Estimated by a model fitted to DFT

ML-estimated r2SCAN+rVV10 gives P213 CoSi(100) on P63/mmc Tm(0001) an interfacial work of separation of 3.96 J/m².
ML-estimated r2SCAN+rVV10 predicts that a monoclinic Pt3Si(11-1)/aragonite-type NdBO3(011) stack (remark: this method failed a lab check: work of separation) has an interfacial work of separation of 1.22 J/m².
ML-estimated r2SCAN+rVV10 predicts that P63/mmc Zn(0001) on Fm-3m ZrN(100) has an interfacial work of separation of 1.65 J/m².
ML-estimated r2SCAN+rVV10 predicts that a hexagonal NiAs(10-11)/delafossite PtCoO2(11-20) stack has an interfacial work of separation of 2.11 J/m².